Estimated by a model fitted to DFT

* baddeleyite-type HfO2, P on Hf's site next to Zr on Hf's site: ML-estimated HSE06 binding energy (positive if they attract) (P_Hf(-3) + Zr_Hf(0) → P_Hf–Zr_Hf(-3)) 0.12 eV
* silicon, interstitial Li beside a Cu_i interstitial: surrogate HSE06 binding energy evaluated at mid-gap -0.23 eV